Estimated by a model fitted to DFT

ML-r2SCAN+rVV10 run on I4/mcm Ta2B(101) on Im-3m W(110) finished: work of separation = 5 J/m^2
ML-r2SCAN+rVV10 run on cubic KCl(100)/cubic CaO(100) interface finished: work of separation = 0.3 J/m^2
ML-r2SCAN+rVV10 run on orthorhombic Pd3S(001)/hexagonal Ti(0001) interface finished: work of separation = 4.2 J/m^2
ML-r2SCAN+rVV10 run on P-62m TaN(10-10) on Cmcm ScGe2(010) finished: work of separation = 3.2 J/m^2
ML-r2SCAN+rVV10 run on orthorhombic PdGe(101)/cubic LaPb3(100) interface finished: work of separation = 1.9 J/m^2
ML-r2SCAN+rVV10 run on hexagonal NbN(10-10)/orthorhombic Cu3Sn(001) interface finished: work of separation = 1.1 J/m^2
ML-r2SCAN+rVV10 run on tetragonal PdHg(110)/antiperovskite Ti3InN(111) interface finished: work of separation = 2.9 J/m^2
ML-r2SCAN+rVV10 run on hexagonal MoC(10-10)/orthorhombic SrSnO3(010) interface (remark: this method failed a lab check: work of separation) finished: work of separation = 2.2 J/m^2